Properties predicted by machine learning for possibly hypothetical materials (not simulated directly).

Task: estimate the ML-DFT-r2SCAN result for cubic LiAuAs (F-43m).
Answer: reflectance (550 nm) 43 %